At the ML-HSE06 with spin–orbit coupling level, the interface of AlAsSb (Sb fraction 0.8125) with In₀.₄₃₇₅Al₀.₅₆₂₅As₀.₇₅Sb₀.₂₅, coherently strained to (001)-oriented InAs (remark: this method failed a lab check) shows a valence band offset Ev(AlAs₀.₁₈₇₅Sb₀.₈₁₂₅) − Ev(In₀.₄₃₇₅Al₀.₅₆₂₅As₀.₇₅Sb₀.₂₅) of 0.08 eV. At the ML-r²SCAN+rVV10 level, R-3c GaF3(10-14) on Pm-3m KZnF3(100), fit 2 (remark: this method failed a lab check) shows a work per unit area to separate the interface into two free surfaces of 0.93 J/m2. According to ML-r2SCAN, the (101̄) surface plane of Ca₈B₃N₈ [C2/m] has a surface energy σ of 0.77 J/m2. According to ML-r2SCAN, the (112̄0) surface plane of Nd₂Ni₁₂P₇ [P6̄] has a workfunction of 4.07 eV. At the ML-r2SCAN level, the (101) surface plane of AgSi [Pnma] shows a surface energy σ of 0.66 J/m2. At the ML-r2SCAN level, LaScO3 [Pnma] (at 300 K) shows an isotope-pure lattice thermal conductivity (LTC) of 5.0 W/m·K. At the ML-r²SCAN with hybrid band edges level, the a-TiO₂/InSb interface (remark: a learned potential made the glass; this method failed a lab check) shows a conduction band discontinuity (TiO₂ relative to InSb) of 1.68 eV. According to ML-r2SCAN, a-ZrO₂ with a crystalline RuFe metal gate, with 4.5 interfacial O atoms per nm² (remark: a learned potential made the glass) has an unrelaxed W_sep of 2.17 J/m2.